Estimates from a network trained on simulations for known or invented materials.

ML-HSE06 run on NiB8H12Te4 (P6_3/m) finished: estimated band gap Eg = 1.67 eV
ML-r2SCAN+rVV10 with HSE06 band edges run on 1L-SnSe in contact with Td-MoTe2 (remark: this method failed a lab check) finished: n-type SBH = 1.36 eV
ML-r2SCAN run on BiCoS (P213) finished: electron effective mass = 2.14 m_e
ML-r2SCAN+U run on Ta2(OH)3Cl (Pban) (remark: without LO-TO splitting) finished: highest Γ-point phonon frequency = 3059 cm^-1
ML-r2SCAN and r2SCAN+rVV10 run on C6H20I4N2O2Pb (P2_1/c) finished: ε_inf = 3.92
ML-HSE06 run on Cs2Cd3Te4 (Ibam), (010) surface, from the bulk band edges finished: ionisation energy = 4.53 eV
ML-r2SCAN+rVV10 run on TiGaCoSb2 (I-42d) finished: hole effective mass mh* = 1.03 m_e
ML-r2SCAN+rVV10 run on Na2CeBr6 (P21/c) finished: electron effective mass = 48 m_e